## N in Ta at 750 K
ML-DFT (r2SCAN) results
ΔG_seg at grain boundaries: -1.25 eV

## tetragonal Pt2Si(101) on a cubic SrTiO3(100) substrate
ML-r²SCAN+rVV10 with HSE06 band edges results
remark: this method failed a lab check
ΦBn: 0.60 eV

## indium iron actinium oxide (InFe2AcO6) (space group Cm, #8)
ML-DFT (r2SCAN) results
remark: without LO-TO splitting
maximum zone-center phonon frequency (no LO-TO splitting): 658 cm^-1

## cadmium tin fluoride (CdSnF6) (space group R-3, #148), Te substituting for F (TeF)
ML-r²SCAN with HSE06 band edges results
remark: further charges may be stable
charge-state transition level (0/-) referenced to the VBM: 4.97 eV

## CsSn7Se12S2 (space group P-3, #147)
ML-hybrid DFT (HSE06) results
estimated band-gap energy: 0.00 eV

## K7Al5Sb3H13 (space group P21)
ML-DFT (r2SCAN) results
effective mass of holes: 3.13 m_0

## YCuOSe (space group P4/nmm), N on O's site
ML-DD-RSH-CAM results
remark: further charges may be stable
charge-state transition level (0/-) referenced to the VBM: 0.19 eV

## Na9Ce2Sc6CoBi3Se22 (space group P-1, #2)
ML-DFT (r2SCAN) results
electron effective mass m*: 9.4 m_0

## MnAs2O6 (space group C2/m), (010) surface
ML-r²SCAN+U results
surface energy per unit area: 0.98 J/m^2

## rhombohedral SrCN2(01-12) with a hexagonal GaN(11-20) overlayer
ML-r²SCAN+rVV10 results
remark: this method failed a lab check
work per unit area to separate the interface into two free surfaces: 0.92 J/m^2

## Br in Ti at 650 K
ML-DFT (r2SCAN) results
ΔG_seg at grain boundaries: -0.54 eV

## MgTiF6 (space group Fm-3m)
ML-hybrid DFT (HSE06) results
estimated band-gap energy: 6.96 eV

## Li4Tc3Ge2Sb3S9 (space group P-1), (010) surface, from the bulk band edges
ML-hybrid DFT (HSE06) results
valence band maximum below the vacuum level: 5.00 eV

## monoclinic HgCdO2(100) with an α-CaF2(110) overlayer
ML-r²SCAN+rVV10 results
remark: this method failed a lab check
work per unit area to separate the interface into two free surfaces: 0.58 J/m^2

## HfSe glass (atomic ratio Hf:Se = 39:61)
ML-DFT (r2SCAN) results
remark: a learned potential made the glass
dielectric constant κ (static): 18.5

## Be3Fe2Co8Pt17 (space group Pmm2), (110) surface
ML-DFT (r2SCAN) results
work function: 5.10 eV

## K4Rb2TiMoCl12 (space group Pbcn)
ML-r²SCAN+U+rVV10 results
effective mass of holes: 16.1 m_0

## lanthanum calcium nitride (LaCa3N3) (space group P63/mmc, #194)
ML-DFT (r2SCAN) results
effective mass of holes: 1.49 m_0

## Pr-Pd-In compound PrPd2In (space group Cmcm, #63)
ML-DFT (r2SCAN) results
shear elastic modulus: 28.4 GPa

## AlAs0.625P0.375/AlAs0.75P0.25 on GaAs(110)
ML-HSE06 with spin–orbit coupling results
remark: this method failed a lab check
Ec(AlAs0.75P0.25) - Ec(AlAs0.625P0.375): 0.03 eV

## Be(0001) deposited on scheelite-structured PbWO4(001)
ML-r²SCAN+rVV10 results
remark: this method failed a lab check
reversible work per unit area to separate the interface into two free surfaces: 0.62 J/m^2

## In0.375Al0.1875Ga0.4375As/CdSe0.375S0.625 interface on InAs0.625P0.375(001)
ML-HSE06 with spin–orbit coupling results
remark: this method failed a lab check
Ec(CdS0.625Se0.375) - Ec(In0.375Al0.1875Ga0.4375As): -0.09 eV

## tetragonal KInTe2(110) covered by cubic BaF2(110), fit 2
ML-r²SCAN+rVV10 with HSE06 band edges results
Ev(BaF2) - Ev(KInTe2): -5.01 eV

## P6/mmm LaGa2(0001) on C2/m CuAl(11-2)
ML-r²SCAN+rVV10 results
remark: this method failed a lab check
work per unit area to separate the interface into two free surfaces: 2.66 J/m^2

## MgNi2BeSe4 (space group I-42m), neutral Mg vacancy, Mg-rich
ML-r²SCAN+rVV10 results
formation energy E_f: 3.55 eV

## K2Ti(OH)6 (space group R-3), (12-32) surface, from the bulk band edges
ML-hybrid DFT (HSE06) results
valence band maximum below the vacuum level: 6.45 eV

## magnesium cobalt fluoride (MgCoF5) (space group C2/c, #15)
ML-r²SCAN+U results
estimated band-gap energy: 2.62 eV

## Rb3Ca2SbO6 (space group P-62m), (10-10) surface, from the bulk band edges
ML-DFT (r2SCAN) results
valence band maximum below the vacuum level: 3.07 eV

## rubidium cerium telluride (RbCeTe2) (space group R-3m, #166), (10-14) surface plane
ML-DFT (r2SCAN) results
valence band maximum below the vacuum level: 3.86 eV

## SiO2/HfO2 (amorphous, oxide dipole layer with Th/Sr = 75/25)
ML-DFT (r2SCAN) results
remark: a learned potential made the glass; this method failed a lab check; the HfO2 is largely crystalline
ΔVth: -0.614 V

## hexagonal Hf(10-10) on an orthorhombic Te2SO7(010) substrate
ML-r²SCAN+rVV10 with HSE06 band edges results
remark: this method failed a lab check
ΦBn: 2.17 eV

## SiO2/HfO2 (amorphous, oxide dipole layer with Lu/Ba = 50/50)
ML-DFT (r2SCAN) results
remark: a learned potential made the glass; this method failed a lab check; the HfO2 is largely crystalline
ΔVth: -0.867 V